Output of a DFT surrogate for materials that may not exist (not first-principles results):

## bilayer VTiS4
ML-r²SCAN+rVV10 results
remark: this method failed a lab check
work of separation: 0.342 J m-2

## (001)-oriented CdCrSbSi5Te12 surface [Pmmm]
ML-r²SCAN+rVV10 results
E_surf: 0.15 J m-2

## hexagonal CaTa4O11(10-12)/tetragonal BaTiO3(210) stack
ML-r²SCAN+rVV10 with HSE06 band edges results
Ev(CaTa4O11) - Ev(BaTiO3): -0.61 eV

## CaZn2F6 [P-31m]
ML-r²SCAN+U results
effective mass of holes: 8.1 m_0

## PbHfCl6 [C2/c]
ML-r²SCAN+rVV10 results
effective mass of holes: 2.82 m_0

## Ge3LiNaO7 [Fmmm]
ML-DFT-r2SCAN results
effective mass of holes: 3.04 m_0

## Cu6SrZn6 [Immm]
ML-DFT-r2SCAN results
predicted E_gap: 0.00 eV

## AlSr2Zn2 [I4/mmm]
ML-DFT-r2SCAN results
enthalpy of formation: -0.21 eV/atom

## BK3P2 [P21/c], V_P defect
ML-DD-RSH-CAM results
remark: further charges may be stable
(+/0) donor level above the valence band: 2.48 eV

## AsBi2Ca6P [P21/c], Sn_As defect
ML-r²SCAN+rVV10 with HSE06 band edges results
remark: further charges may be stable
(0/−) acceptor level above the valence band: 0.68 eV

## (11-20)-oriented MgS3Zn2 surface [P3m1]
ML-DFT-r2SCAN results
E_surf: 0.55 J m-2

## AlGa2Y [Cmcm]
ML-DFT-r2SCAN results
enthalpy of formation: -0.53 eV/atom

## Li3Se4TiTl [Pnma]
ML-r²SCAN and r²SCAN+rVV10 results
low-frequency dielectric constant: 14.1

## melt-quenched amorphous S53As18Te18Ga11
an ML model of a learned potential results
ρ_mass: 3.69 g/cm^3

## (310)-oriented PTi3 surface [I-4]
ML-DFT-r2SCAN results
work function φ: 3.66 eV

## Al3Zr in contact with HfO2, interfacial oxygen 4.5 nm⁻²
ML-DFT-r2SCAN results
remark: a learned potential made the glass; this method failed a lab check
effective work function: 3.57 eV

## melt-quenched amorphous Se69Ge17S14
ML-r²SCAN with HSE06's shift results
remark: a learned potential made the glass; this method failed a lab check
predicted Eg (Tauc): 1.77 eV

## In0.625Al0.25Ga0.125As/Hg0.25Zn0.4375Cd0.3125S on GaAs(001)
ML-HSE06 + SOC results
remark: this method failed a lab check
Ev(In0.625Al0.25Ga0.125As) - Ev(Hg0.25Zn0.4375Cd0.3125S): 1.27 eV

## (02-21)-oriented CoCu5Ni3Pt6Ti5 surface [P3m1]
ML-RPBE results
adsorption energy of atomic oxygen at the GGA-RPBE level: -1.27 eV

## Ge3Se2Te [Pnma]
ML-r²SCAN+rVV10 results
compression modulus: 27.4 GPa

## La5Te4Br [Pmm2]
ML-DFT-r2SCAN results
enthalpy of formation: -1.76 eV/atom

## a-Fe67Ga14Co10Ta9
ML-DFT-r2SCAN results
remark: a learned potential made the glass
mass density ρm: 9.06 g/cm^3

## (0001)-oriented Ag2BaHoSrY surface [R-3m]
ML-DFT-r2SCAN results
work function φ: 2.28 eV

## AgHoS2 [P41212]
ML-r²SCAN+D4 results
compression modulus: 69 GPa